Estimated by a model fitted to DFT

| Formula | Functional | Remark | Result |
|---|---|---|---|
| I4/mmm TiAl3(112) on Pm-3m NiAl(110) | surrogate r2SCAN+rVV10 | - | work of separation (WoS) 2.98 J/m2 |
| Fm-3m Ir2P(111) on R-3m CdCN2(01-12) | surrogate r2SCAN+rVV10 | this method failed a lab check: work of separation | work of separation (WoS) 1.11 J/m2 |
| CoAl(110)/Y$_2$Si$_2$O$_7$(111) interface | surrogate r2SCAN+rVV10 | this method failed a lab check: a work of adhesion's change between two substrates | interfacial cleavage energy 0.99 J/m2 |
| Ta$_2$AlC(0001)/GaP(110) stack | surrogate r2SCAN+rVV10 | this method failed a lab check: work of separation | work of separation (WoS) 3.39 J/m2 |
| TaNi$_2$(001)/Cu(111) stack | surrogate r2SCAN+rVV10 | - | work of separation (WoS) 3.83 J/m2 |
| β-MoTe$_2$(001)/ZnWO$_4$(111) stack | surrogate r2SCAN+rVV10 | this method failed a lab check: work of separation | work of separation (WoS) 0.32 J/m2 |
| Fm-3m Rh(100) on Pm-3m CsPbF3(100) | surrogate r2SCAN+rVV10 | this method failed a lab check: work of separation | work of separation (WoS) 0.92 J/m2 |
| TiSi$_2$(010) [Cmcm]/IrGe(001) stack | surrogate r2SCAN+rVV10 | - | work of separation (WoS) 3.06 J/m2 |
| Zr(0001)/BeO(0001)A stack | surrogate r2SCAN+rVV10 | this method failed a lab check: work of separation | work of separation (WoS) 2.14 J/m2 |
| Pnma LaYO3(110) on P63/mmc Al5C3N(0001) | surrogate r2SCAN+rVV10 | - | work of separation (WoS) 1.31 J/m2 |
| P-3m1 SnSe2(0001) on Pmn21 Cu3PSe4(010) | surrogate r2SCAN+rVV10 | - | work of separation (WoS) 0.26 J/m2 |
| Pd$_{20}$Te$_7$(01-12)/Fe(110) stack | surrogate r2SCAN+rVV10 | - | work of separation (WoS) 3.04 J/m2 |